ML-r2SCAN+rVV10 with HSE06 band edges predicts that the Ru(0001)/pseudobrookite-type Ta3N5(110) interface has a barrier height ΦBn of 0.56 eV. ML-r2SCAN+rVV10 with HSE06 band edges gives the Re(0001)/rhombohedral oxyfluoride-type YOF(0001) interface a barrier height ΦBn of 2.97 eV. ML-r2SCAN+rVV10 with HSE06 band edges predicts that the Bi(0001)/ZrO2(210) (polar orthorhombic hafnia type) interface has a barrier height ΦBn of 2.22 eV. ML-r2SCAN+rVV10 with HSE06 band edges predicts that Pd(111) on TiO2(101) (rutile structure) has a barrier height ΦBn of 0.84 eV. ML-r2SCAN+rVV10 with HSE06 band edges gives the Sn(100)/bismite-type Bi2O3(010) interface a barrier height ΦBn of 1.03 eV. ML-r2SCAN+rVV10 with HSE06 band edges gives the Pt(001)/spinel-type MgAl2O4(001) interface a barrier height ΦBn of 3.98 eV. ML-r2SCAN+rVV10 with HSE06 band edges predicts that the CuZn(110)/fluorite-type SrF2(111) interface has a barrier height ΦBn of 3.59 eV. ML-r2SCAN+rVV10 with HSE06 band edges predicts that the Cd(0001)/lithium niobate-type LiTaO3(11−20) interface has a barrier height ΦBn of 0.77 eV.